Compound; Space group; Case; Method; Result
ordered Mg0.5Cd0.5BeS2; I-42m; at 300 K; ML-DFT-r2SCAN; isotopically pure lattice thermal conductivity 12.7 W/(m·K)
InBiS; C2/m; at 300 K; ML-r2SCAN+rVV10; isotopically pure lattice thermal conductivity 3.20 W/(m·K)
Ba1 Sn1 Te2; P63/m; at 300 K; ML-r2SCAN+rVV10; isotopically pure lattice thermal conductivity 0.66 W/(m·K)
Cl8 Pa2 S1; P21; at 300 K; ML-r2SCAN+rVV10; isotopically pure lattice thermal conductivity 0.66 W/(m·K)
SbP3O9; P21/c; at 300 K; ML-DFT-r2SCAN; isotopically pure lattice thermal conductivity 1.12 W/(m·K)
KAgGdTaO5; P4/nmm; at 300 K; ML-DFT-r2SCAN; isotopically pure lattice thermal conductivity 2.12 W/(m·K)
GeS2; P3121; at 300 K; ML-r2SCAN+rVV10; isotopically pure lattice thermal conductivity 4.8 W/(m·K)
As2 Ba2 O7; I4mm; at 300 K; ML-DFT-r2SCAN; isotopically pure lattice thermal conductivity 1.45 W/(m·K)
Mn1 O4 Y1; Cm; at 300 K; ML-r2SCAN+U; isotopically pure lattice thermal conductivity 5.9 W/(m·K)
Mg2 O12 Sb3 V1; Pmn21; at 300 K; ML-DFT-r2SCAN; isotopically pure lattice thermal conductivity 9.4 W/(m·K)
Ag1 Al5 S8; P-4; at 300 K; ML-DFT-r2SCAN; isotopically pure lattice thermal conductivity 3.5 W/(m·K)
Ge1 O8 Ti3; P2/m; at 300 K; ML-DFT-r2SCAN; isotopically pure lattice thermal conductivity 6.8 W/(m·K)
Ba1 Cu4 O5; Pmma; at 300 K; ML-DFT-r2SCAN; isotopically pure lattice thermal conductivity 5.0 W/(m·K)
Bi2 Ca1 O4; C2/m; -; ML-r2SCAN+rVV10; lattice contribution to the thermal conductivity at room temperature (directional average, single isotope per element, r2SCAN + BTE) 4.2 W/(m·K)
Be1 Ca1 Mo2 O12 Si2; P21/c; at 300 K; ML-DFT-r2SCAN; isotopically pure lattice thermal conductivity 2.17 W/(m·K)
ordered Zr0.5Ti0.5TaCrO6; Pc; at 300 K; ML-r2SCAN+U; isotopically pure lattice thermal conductivity 6.7 W/(m·K)